| crystal | symmetry | theory | result |
|---|---|---|---|
| MnFeSb(110) surface | F-43m, no. 216 | an ML model of the study of adsorption in HSE06 (starting from r2SCAN's structures) | ΔE_H* (HSE06) -0.70 eV |
| Zr2Ru5B2P(210) surface | P4/mbm, no. 127 | ML-RPBE | carbon adsorption energy calculated with the RPBE functional 1.38 eV |